Learned estimates of DFT results for known or invented materials (not first-principles results):

[ML-r²SCAN+rVV10] ordered CsCeZn0.5Cd0.5Te3 [P2_1]: average volume per atom = 39 Å³ per atom
[ML-r²SCAN] Y2Pd4Pt2B [I4/mmm]: bare Drude plasma energy = 3.2 eV
[ML-r²SCAN+U shifted to the HSE06 gap] LiAc2WO6 [P21/c]: real part of the complex refractive index at 589 nm = 2.2
[ML-r²SCAN+U shifted to the HSE06 gap] KNi(HCO2)3 [P6_322]: α_direct at λ = 589 nm = 0 per μm
[ML-GGA-PBEsol] Y6In3Cu2S8 [P6_3/m]: electronic density of states at the Fermi level N(EF) = 0.20 per eV per atom
[ML-r²SCAN] Cd2AlAsO6 [C2/m]: effective mass of the hole polaron = 5 m_0
[ML-r²SCAN] Cs4Ga3Si3O12F [P-43n]: gravimetric heat capacity at constant volume (298 K) = 0.41 J/(g K)
[ML-r²SCAN] La6Ge2P [C2/m]: spectral reflectance R(λ) at 633 nm = 49 %
[ML-r²SCAN+rVV10] La2ZnNiS5 [Ima2]: spacing between the uppermost valence band and the next one of like spin = 0.09 eV
[ML-r²SCAN+rVV10] TiTe2 [C2/m], neutral Ti vacancy, Ti-rich: ΔEf without atomic relaxation = 3.9 eV
[ML-r²SCAN] Y3InO [P4/nmm]: average interband contribution to Im(ε) in the 800–2500 nm range = 29
[ML-r²SCAN] F2RhAl3 [P63/mmc]: L* value = 72